Machine-learning estimates, not calculations

surrogate r2SCAN+rVV10 predicts that Fd-3m ZnGa2O4(100) on Pnnm In4Se3(010) has a W<sub>sep</sub> of 0.89 J/m^2.

surrogate r2SCAN+rVV10 gives hexagonal MoN(10-10) covered by cubic Cr(100) a W<sub>sep</sub> of 3.72 J/m^2.

surrogate r2SCAN+rVV10 predicts that the Ru(0001)/SiO<sub>2</sub>(111) (α-cristobalite type) interface (remark: this method failed a lab check: a work of adhesion's change between two substrates) has a W<sub>sep</sub> of 1.03 J/m^2.

surrogate r2SCAN+rVV10 gives cubic K<sub>2</sub>Te(111) covered by tetragonal PbClF(001) a W<sub>sep</sub> of 0.19 J/m^2.

surrogate r2SCAN+rVV10 gives hexagonal Al<sub>5</sub>C<sub>3</sub>N(0001) covered by cubic ThRh<sub>3</sub>(100) (remark: this method failed a lab check: work of separation) a W<sub>sep</sub> of 3.17 J/m^2.

surrogate r2SCAN+rVV10 gives orthorhombic TaB(001) covered by tetragonal Sn(100) a W<sub>sep</sub> of 2.67 J/m^2.

surrogate r2SCAN+rVV10 gives CuAu(101) on SrSnO3(001) (orthorhombic perovskite structure) (remark: this method failed a lab check: a work of adhesion's change between two substrates) a W<sub>sep</sub> of 1.26 J/m^2.

surrogate r2SCAN+rVV10 predicts that orthorhombic MoO<sub>3</sub>(100) covered by tetragonal Ag<sub>2</sub>ZnSnS<sub>4</sub>(001) has a W<sub>sep</sub> of 0.41 J/m^2.